Estimated by a model fitted to DFT

At the ML-r2SCAN+rVV10 level, cubic Mo₃Ga(110)/monoclinic ZnWO₄(010) (remark: this method failed a lab check: work of separation) shows an interfacial work of separation of 1.7 J m⁻². At the ML-r2SCAN+rVV10 level, Fd-3m LaRu2(111) on P3121 GaPO4(0001) (remark: this method failed a lab check: work of separation) shows an interfacial work of separation of 3.26 J m⁻².